Estimates for ideal, clean interfaces

ML-r2SCAN+rVV10 run on film of Al3Sc(111) on PdSi(011) (remark: this method has passed no lab check, and failed one on pairs that react) finished: interface separation energy = 2.6 J/m²
ML-r2SCAN+rVV10 run on Pm-3n Mo3Si(100) on Fm-3m TaN(100) finished: work of separation per unit area = 3.3 J/m²
ML-r2SCAN+rVV10 run on film of La(001) on Ti-terminated Ti5Si3(10−11) (remark: this method has passed no lab check, and failed one on pairs that react) finished: interface separation energy = 2.6 J/m²
ML-r2SCAN+rVV10 run on cubic Ti3AlC(100)/cubic YbPd(111) finished: work of separation per unit area = 3 J/m²
ML-r2SCAN+rVV10 run on cubic ScPt3(100)/cubic AgCl(110) (remark: this method failed a lab check: work of separation) finished: work of separation per unit area = 1.9 J/m²
ML-r2SCAN+rVV10 run on Pna21 ZnGeN2(010) on Pnma GdScO3(100) finished: work of separation per unit area = 1.6 J/m²
ML-r2SCAN+rVV10 run on Pb(001) on BaO(001) (rock salt structure) (remark: this method failed a lab check: a work of adhesion's change between two substrates) finished: interface separation energy = 0.5 J/m²
ML-r2SCAN+rVV10 run on film of TiN(001) on N-terminated Ti3AlN(001) (remark: this method has passed no lab check, and failed one on pairs that react) finished: interface separation energy = 2.7 J/m²
ML-r2SCAN+rVV10 run on cubic Nb3Ge(111)/InSe(0001) [P-6m2] (remark: this method failed a lab check: work of separation) finished: work of separation per unit area = 2 J/m²
ML-r2SCAN+rVV10 run on rhombohedral Bi4Te3(10-14)/cubic C(111) finished: work of separation per unit area = 2.2 J/m²
ML-r2SCAN+rVV10 run on I4/mmm Mn2Au(001) on P4mm BaTiO3(100) (remark: this method failed a lab check: work of separation) finished: work of separation per unit area = 2 J/m²
ML-r2SCAN+rVV10 run on Pm-3m SrZrO3(110) on P-3m1 BaMg2Bi2(0001) finished: work of separation per unit area = 1.1 J/m²
ML-r2SCAN+rVV10 run on orthorhombic PtGe2(110)/cubic BaS(100) (remark: this method failed a lab check: work of separation) finished: work of separation per unit area = 0.6 J/m²
ML-r2SCAN+rVV10 run on orthorhombic IrGe(101)/monoclinic Ni3Sn4(20-1) finished: work of separation per unit area = 2.3 J/m²
ML-r2SCAN+rVV10 run on tetragonal Mo5Si3(110)/cubic CdS(110) (remark: this method failed a lab check: work of separation) finished: work of separation per unit area = 2 J/m²
ML-r2SCAN+rVV10 run on hexagonal SrAg5(0001)/hexagonal Re(10-11) finished: work of separation per unit area = 3.1 J/m²
ML-r2SCAN+rVV10 run on film of Ag(001) on Ti-terminated Ti2GaC(0001) (remark: this method has passed no lab check, and failed one on pairs that react) finished: interface separation energy = 3.3 J/m²
ML-r2SCAN+rVV10 run on orthorhombic FeAl3Si2(001)/cubic PrPt2(100) finished: work of separation per unit area = 3.4 J/m²
ML-r2SCAN+rVV10 run on cubic LiTl(100)/orthorhombic PdGe(111) finished: work of separation per unit area = 2 J/m²
ML-r2SCAN+rVV10 run on cubic YZn(111)/cubic HoTe(100) finished: work of separation per unit area = 1.6 J/m²
ML-r2SCAN+rVV10 run on cubic VIr3(111)/cubic Cu(111) finished: work of separation per unit area = 4 J/m²
ML-r2SCAN+rVV10 run on I4/mcm Co2B(101) on P63/mcm Hf5Al3N(10-11) finished: work of separation per unit area = 4.1 J/m²
ML-r2SCAN+rVV10 run on hexagonal ZnO(10-10)/rhombohedral InF3(01-12) finished: work of separation per unit area = 0.9 J/m²
ML-r2SCAN+rVV10 run on cubic CoGa(110)/cubic HoTe(100) finished: work of separation per unit area = 1.7 J/m²